Neural-network predictions:

Calculations on 4H-SiC with an a-Sn2Nb2O7 overlayer with ML-r2SCAN with hybrid band edges (remark: a learned potential made the glass; this method failed a lab check) yield a conduction band offset (CBO, the insulator relative to the semiconductor) of -0.52 eV. With ML-r2SCAN with hybrid band edges, we obtain for amorphous Ga0.7Be0.3O1.35 on 4H-SiC (remark: a learned potential made the glass; this method failed a lab check) a conduction band offset (CBO, the insulator relative to the semiconductor) of -0.50 eV. Calculations on amorphous Tb0.9Be0.1O1.05N0.26 on GaN with ML-r2SCAN with hybrid band edges (remark: a learned potential made the glass; this method failed a lab check; 4f levels left out) yield a conduction band offset (CBO, the insulator relative to the semiconductor) of 1.06 eV. Calculations on 4H-SiC with an a-Tb0.6Si0.4S1.7 overlayer with ML-r2SCAN with hybrid band edges (remark: a learned potential made the glass; this method failed a lab check; 4f levels left out) yield a conduction band offset (CBO, the insulator relative to the semiconductor) of 0.69 eV. Calculations on WSe2 monolayer with an a-Si0.6Nb0.4O2.2 overlayer with ML-r2SCAN with hybrid band edges (remark: a learned potential made the glass; this method failed a lab check) yield a conduction band offset (CBO, the insulator relative to the semiconductor) of 0.15 eV. With ML-r2SCAN with hybrid band edges, we obtain for InGaSb2 with an a-P0.7B0.3O1.5 overlayer (remark: a learned potential made the glass; this method failed a lab check) a conduction band offset (CBO, the insulator relative to the semiconductor) of 4.84 eV. With ML-r2SCAN with hybrid band edges, we obtain for amorphous Ta0.6B0.4O2.1 on Ge (remark: a learned potential made the glass; this method failed a lab check) a conduction band offset (CBO, the insulator relative to the semiconductor) of 1.84 eV. Calculations on amorphous Ti0.7Hf0.3O1.22N0.52 on 4H-SiC with ML-r2SCAN with hybrid band edges (remark: a learned potential made the glass; this method failed a lab check) yield a conduction band offset (CBO, the insulator relative to the semiconductor) of -0.75 eV. Calculations on amorphous MgTiO3 on GaN with ML-r2SCAN with hybrid band edges (remark: a learned potential made the glass; this method failed a lab check) yield a conduction band offset (CBO, the insulator relative to the semiconductor) of 0.96 eV. With ML-r2SCAN with hybrid band edges, we obtain for Ge with an a-Hf0.8In0.2O1.9 overlayer (remark: a learned potential made the glass; this method failed a lab check) a conduction band offset (CBO, the insulator relative to the semiconductor) of 1.88 eV. With ML-r2SCAN with hybrid band edges, we obtain for amorphous HfTiO4 on Si (remark: a learned potential made the glass; this method failed a lab check) a conduction band offset (CBO, the insulator relative to the semiconductor) of 0.50 eV. Calculations on GaN with an a-La0.9Nb0.1O1.6 overlayer with ML-r2SCAN with hybrid band edges (remark: a learned potential made the glass; this method failed a lab check) yield a conduction band offset (CBO, the insulator relative to the semiconductor) of 1.77 eV. Calculations on 4H-SiC with an a-Zr0.6Sn0.4O2 overlayer with ML-r2SCAN with hybrid band edges (remark: a learned potential made the glass; this method failed a lab check) yield a conduction band offset (CBO, the insulator relative to the semiconductor) of -0.54 eV. With ML-r2SCAN with hybrid band edges, we obtain for MoS2 monolayer with an a-Si0.8Dy0.2O1.9 overlayer (remark: a learned potential made the glass; this method failed a lab check; 4f levels left out) a conduction band offset (CBO, the insulator relative to the semiconductor) of 2.85 eV. Calculations on GaSb with an a-Ga0.8Nd0.2O1.5 overlayer with ML-r2SCAN with hybrid band edges (remark: a learned potential made the glass; this method failed a lab check; 4f levels left out) yield a conduction band offset (CBO, the insulator relative to the semiconductor) of 0.62 eV. Calculations on amorphous Hf0.9Si0.1O2 on monolayer WS2 with ML-r2SCAN with hybrid band edges (remark: a learned potential made the glass; this method failed a lab check) yield a conduction band offset (CBO, the insulator relative to the semiconductor) of 1.93 eV. Calculations on 4H-SiC with an a-ScNdO3 overlayer with ML-r2SCAN with hybrid band edges (remark: a learned potential made the glass; this method failed a lab check; 4f levels left out) yield a conduction band offset (CBO, the insulator relative to the semiconductor) of 0.22 eV. Calculations on WSe2 monolayer with an a-Ta0.6Ge0.4O2.3 overlayer with ML-r2SCAN with hybrid band edges (remark: a learned potential made the glass; this method failed a lab check) yield a conduction band offset (CBO, the insulator relative to the semiconductor) of 0.43 eV. Calculations on amorphous V0.9Be0.1O2.35 on 3C-SiC with ML-r2SCAN with hybrid band edges (remark: a learned potential made the glass; this method failed a lab check) yield a conduction band offset (CBO, the insulator relative to the semiconductor) of 0.56 eV. With ML-r2SCAN with hybrid band edges, we obtain for 4H-SiC with an a-Be0.7Sn0.3O1.3 overlayer (remark: a learned potential made the glass; this method failed a lab check) a conduction band offset (CBO, the insulator relative to the semiconductor) of -0.54 eV. Calculations on MoSe2 monolayer with an a-La0.6Be0.4O1.3 overlayer with ML-r2SCAN with hybrid band edges (remark: a learned potential made the glass; this method failed a lab check) yield a conduction band offset (CBO, the insulator relative to the semiconductor) of 3.42 eV. With ML-r2SCAN with hybrid band edges, we obtain for MoS2 monolayer with an a-La0.7Al0.3O1.5 overlayer (remark: a learned potential made the glass; this method failed a lab check) a conduction band offset (CBO, the insulator relative to the semiconductor) of 3.65 eV. With ML-r2SCAN with hybrid band edges, we obtain for MoS2 monolayer with an a-Ta0.7Ti0.3O2.35 overlayer (remark: a learned potential made the glass; this method failed a lab check) a conduction band offset (CBO, the insulator relative to the semiconductor) of 0.90 eV. Calculations on amorphous Sr0.6Ti0.4O1.4 on GaN with ML-r2SCAN with hybrid band edges (remark: a learned potential made the glass; this method failed a lab check) yield a conduction band offset (CBO, the insulator relative to the semiconductor) of 1.79 eV.